## amorphous Ti81Nb11Pb8 oxide
ML-r²SCAN with HSE06's shift results
remark: a learned potential made the glass; this method failed a lab check
estimated optical band gap (Tauc): 3.9 eV

## a-P0.59B0.31Mg0.1O2.04
ML-r²SCAN with HSE06's shift results
remark: a learned potential made the glass; this method failed a lab check
estimated optical band gap (Tauc): 7.7 eV